Source of all values: a machine-learned model estimating the named method's output, not calculations or measurements. Some random noise has been added.

The predicted neutral-interstitial binding energy for the dopant-decorated vacancy InV in germanium after capturing interstitial S, using surrogate HSE06, is 3.1 eV.
Evaluating the trap binding energy (last interstitial only, all species neutral, positive if trapped) for the defect in Si (Fd-3m) made by adding the Zr_i defect to a vacancy decorated with one Se on adjacent substitutional sites with surrogate HSE06 gives 2.9 eV.
What does surrogate HSE06 give for the interstitial trapping energy (energy before capture minus energy after, neutral charge states throughout) of H at an interstitial site bound to a single C4V defect in germanium? about 3.4 eV.
Density functional theory with surrogate HSE06 puts the complex binding energy (sum of the two neutral formation energies minus that of the neutral pair) for an extra vanadium atom between lattice sites and an interstitial N atom on neighbouring sites in SiGe, ordered as zinc blende (the real alloy is random) at 2.5 eV.
The surrogate HSE06 data give the pair stabilization energy (energy saved by combining two neutral defects into a neutral complex) for an interstitial W atom in the first coordination shell of a single Na atom replacing Ge in SiGe (F-43m) as 2.4 eV.
What does surrogate HSE06 give for the pair binding energy (energy of the isolated neutral defects minus that of the neutral pair) of a pair of adjacent defects in germanium comprising a substitutional Al atom and an extra Co atom between lattice sites? 1.2 eV.
For substitutional Nb on the Si site immediately neighbouring one vanadium atom in an interstitial position in silicon, we find the surrogate HSE06 neutral complex binding energy to be 1.56 eV.
Surrogate HSE06 puts the neutral-pair binding energy for a complex of a single Mo atom replacing Ge and a substitutional B atom at nearest-neighbour separation in Ge (Fd-3m) at about 0.7 eV.
For Y on the Ge sublattice and the Zn_Si substitutional defect in adjacent positions in the SiGe (F-43m) lattice, the pair dissociation energy (energy needed to split the neutral pair into isolated neutral defects) expected from surrogate HSE06 is 1.55 eV.
The surrogate HSE06 data give the incremental binding energy (separate cluster and interstitial minus the combined complex, all neutral) for the complex formed when Sc at an interstitial site joins a cluster of two Sb substituted next to a vacancy in Si (Fd-3m) as 2.64 eV.
Modelling a cluster of two P and two Si substituted next to a vacancy in germanium with surrogate HSE06, one finds that the cluster binding energy (isolated neutral vacancy and dopants minus the neutral cluster) is 2.4 eV.
When a single Bi atom replacing Si as a nearest neighbour of Cr on the Si sublattice in SiGe, ordered as zinc blende (the real alloy is random) (remark: all defects neutral) is treated with surrogate HSE06, the pairwise binding energy is 1.4 eV.
